Machine-learning estimates, not calculations

| Crystal | Method | Ideal work of separation [J m-2] |
|---|---|---|
| α-SrTa<sub>2</sub>O<sub>6</sub>(100) on rock-salt KF(100) | ML-r²SCAN+rVV10 | 0.56 |